Values estimated by a neural network for materials that may not exist (not simulated directly):

ordered Hf2In0.5Al0.5C (space group R3m, no. 160) / ML-r2SCAN / shear modulus 107 GPa
Sc2MoGaC2 (space group P6_3/mmc, no. 194) / ML-r2SCAN / shear modulus 100 GPa
ZnScMoS4 (space group Imm2, no. 44) / ML-r2SCAN / shear modulus 39.4 GPa
HfZrGeN4 (space group Pmc2_1, no. 26) / ML-r2SCAN+rVV10 / shear modulus 114 GPa
GdHfF7 (space group P2_1, no. 4) / ML-r2SCAN+rVV10 / shear modulus 29.2 GPa
Sc3STe3Sn2 (space group Cmmm, no. 65) / ML-r2SCAN / shear modulus 29.8 GPa
ordered Hf0.5Ti0.5ZnN (space group P4/nmm, no. 129) / ML-PBEsol / shear modulus 89 GPa
La2NiIr3Ga4 (space group P-4m2, no. 115) / ML-r2SCAN / shear modulus 29.1 GPa
(C12H10O4N2)Br2 (space group C2, no. 5) / ML-r2SCAN+rVV10 / shear modulus 6.7 GPa
CaPbCdSiO6 (space group R3) / ML-r2SCAN / shear modulus 59 GPa
Zr4Sc2NiBi3Pt6 (space group P-31m, no. 162) / ML-r2SCAN / shear modulus 46.5 GPa
YCu5Zr7 (space group C2/m, no. 12) / ML-r2SCAN / shear modulus 38.6 GPa
MgFe5CoNi3Si4 (space group Ima2) / ML-r2SCAN / shear modulus 77 GPa
Tl3Zn2VF9 (space group P-3m1, no. 164) / ML-r2SCAN+U / shear modulus 30.0 GPa
Ti2Cd2B3 (space group P-3m1, no. 164) / ML-r2SCAN+rVV10 / shear modulus 90 GPa
MgCr(TeO3)2 (space group P3, no. 143) / ML-r2SCAN+U / shear modulus 29.8 GPa
ordered Ba0.75Sr2.25YTe3Se (space group Ima2, no. 46) / ML-r2SCAN+U+rVV10 / shear modulus 24.0 GPa
La6PtGa5 (space group Cmmm, no. 65) / ML-r2SCAN / shear modulus 23.7 GPa
Sr2Pd6SnAs (space group R-3m, no. 166) / ML-r2SCAN / shear modulus 22.0 GPa
CaLuO(BO3) (space group Pnma, no. 62) / ML-r2SCAN / shear modulus 52 GPa
MgCrO(PO4) (space group C2/c, no. 15) / ML-r2SCAN+U / shear modulus 77 GPa
SbGa2Al6 (space group P-62m, no. 189) / ML-r2SCAN / shear modulus 19.0 GPa
MgPt3O7 (space group Pnma) / ML-r2SCAN+U / shear modulus 48.4 GPa
Hf6NiAlSb (space group P-62c) / ML-r2SCAN / shear modulus 74 GPa